Learned estimates of DFT results for materials that may not exist (not calculations):

With ML-RPBE, we obtain for a (010) slab of CoAs2 (cobalt diarsenide) (Pnnm, no. 58) an adsorption energy of CO by RPBE of -0.85 eV.
With an ML model of the study of adsorption in HSE06 (starting from r2SCAN's structures), we obtain for a (110) slab of Mn-Cr-Ga compound Mn2CrGa (Fm-3m, no. 225) an adsorption energy of CO by HSE06 of -1.75 eV.
Calculations on a (0001) slab of Pt14PO13 (R3, no. 146) with an ML model of the study of adsorption in HSE06 (starting from r2SCAN's structures) yield an adsorption energy of N by HSE06 of 0.53 eV.
Calculations on the (103) surface of Nb2Li (P42/mnm) with ML-r²SCAN yield an adsorption energy of NH3 by r2SCAN of -1.10 eV.
With an ML model of the study of adsorption in HSE06 (starting from r2SCAN's structures), we obtain for a (10-14) slab of scandium hafnium carbide ScHfC2 (R-3m, no. 166) an adsorption energy of H by HSE06 of -1.76 eV.
Calculations on a (102) slab of SnSbBS4 (P21, no. 4) with ML-RPBE yield an adsorption energy of H by RPBE of 0.75 eV.
With an ML model of the study of adsorption in HSE06 (starting from r2SCAN's structures), we obtain for a (0001) slab of Co-Rh compound Co3Rh (P63/mmc, no. 194) an adsorption energy of CO by HSE06 of -1.74 eV.
With ML-r²SCAN, we obtain for a (10-12) slab of Zr2CoPTe (P63/mmc, no. 194) an adsorption energy of H by r2SCAN of -1.11 eV.
Calculations on a (110) slab of Ni5SiAl4 (P4/mmm, no. 123) with an ML model of the study of adsorption in HSE06 (starting from r2SCAN's structures) yield an adsorption energy of H by HSE06 of -0.47 eV.
With ML-r²SCAN, we obtain for a (100) slab of Ni4Ge3Si (P21/m, no. 11) an adsorption energy of H by r2SCAN of -0.27 eV.
With an ML model of the study of adsorption in HSE06 (starting from r2SCAN's structures), we obtain for a (0001) slab of bismuth selenide Bi4Se3 (R-3m, no. 166) an adsorption energy of N by HSE06 of 2.41 eV.
Calculations on a (110) slab of Co3B (tricobalt boride) (I-4, no. 82) with ML-RPBE yield an adsorption energy of CO by RPBE of -1.47 eV.